The interchange of one In atom and one Au atom in SrAuIn₂ [Cmcm] (charge: 0) was studied in ML-DFT (r2SCAN), where its formation energy of a close antisite pair equals 0.65 eV.

The interchange of one Si atom and one Ti atom in zircon-type TiSiO₄ (charge: 0) was studied in ML-DFT (r2SCAN), where its formation energy of a close antisite pair equals 3.47 eV.

Within ML-DFT (r2SCAN), the interchange of one Ga atom and one Zn atom in Zn₂GaPN₄ [Imm2] (charge: 0) is found to have a formation energy of a close antisite pair of 0.19 eV.

The interchange of one Sr atom and one Zr atom in Sr₄Zr₃TiO₁₂ [P1̄] (charge: 0) was studied in ML-DFT (r2SCAN), where its formation energy of a close antisite pair equals 2.98 eV.

Within ML-DFT (r2SCAN), the interchange of one Zn atom and one Al atom in Y₃Zn₂Al₄ [C2/m] (charge: 0) is found to have a formation energy of a close antisite pair of 0.16 eV.

The interchange of one Ca atom and one Nb atom in columbite-type CaNb₂O₆ (charge: 0) was studied in ML-DFT (r2SCAN), where its formation energy of a close antisite pair equals 2.50 eV.

Within ML-r2SCAN+rVV10, Y and K on each other's sites in KRbY4Ag2S8 [C2221] (charge: 0) is found to have a formation energy of a close antisite pair of 1.69 eV.

Within ML-DFT (r2SCAN), the interchange of one As atom and one Al atom in Al₈As₇P [R3] (charge: 0) is found to have a formation energy of a close antisite pair of 3.39 eV.

Within ML-DFT (r2SCAN), the interchange of one Na atom and one Sn atom in NaAgSnS₃ [Cc] (charge: 0) is found to have a formation energy of a close antisite pair of 1.72 eV.

Sb and Ni on each other's sites in Ni3Sn2Sb [Cmcm] (charge: 0) was studied in ML-r2SCAN+rVV10, where its formation energy of a close antisite pair equals 2.77 eV.

The interchange of one Li atom and one Ce atom in Cs₂Li₂CeO₄ [Cm] (charge: 0) was studied in ML-DFT (r2SCAN), where its formation energy of a close antisite pair equals 1.80 eV.

Within ML-DFT (r2SCAN), Pr and Tc on each other's sites in Pr2TcO5 [I4/m] (charge: 0) is found to have a formation energy of a close antisite pair of 4.61 eV.